Machine-learning estimates, not calculations

estimated r2SCAN+rVV10 gives P63/mmc Pt2Si3(0001) on I4/mmm In(110) an interfacial work of separation of 1.95 J m-2.

estimated r2SCAN+rVV10 gives Pnma PdGe(111) on Fm-3m Rh(100) an interfacial work of separation of 4.09 J m-2.

estimated r2SCAN+rVV10 predicts that orthorhombic Te2SO7(110)/cubic Rb2S(111) has an interfacial work of separation of 0.45 J m-2.

estimated r2SCAN+rVV10 gives cubic YNi2(100)/cubic NaBr(110) (remark: this method failed a lab check: work of separation) an interfacial work of separation of 0.7 J m-2.

estimated r2SCAN+rVV10 predicts that cubic TiN(100)/hexagonal Y5Ge3(10-10) has an interfacial work of separation of 1.67 J m-2.

estimated r2SCAN+rVV10 gives P63mc CdSe(11-20) on R-3m RbErO2(10-14) an interfacial work of separation of 0.62 J m-2.

estimated r2SCAN+rVV10 predicts that cubic ScSe(100)/cubic CuI(110) (remark: this method failed a lab check: work of separation) has an interfacial work of separation of 0.3 J m-2.

estimated r2SCAN+rVV10 predicts that cubic TaIr3(111)/tetragonal Mo5Ge3(101) has an interfacial work of separation of 4.7 J m-2.

estimated r2SCAN+rVV10 predicts that TiSi2(010) [Cmcm]/cubic K3AuO(100) (remark: this method failed a lab check: work of separation) has an interfacial work of separation of 1.03 J m-2.

estimated r2SCAN+rVV10 predicts that orthorhombic Nb5B6(010)/TiSi2(001) [Cmcm] has an interfacial work of separation of 4.04 J m-2.

estimated r2SCAN+rVV10 gives rhombohedral RbNdSe2(10-14)/cubic CuI(110) an interfacial work of separation of 0.4 J m-2.

estimated r2SCAN+rVV10 gives cubic LaMg2(111)/tetragonal NbPd3(112) an interfacial work of separation of 2.87 J m-2.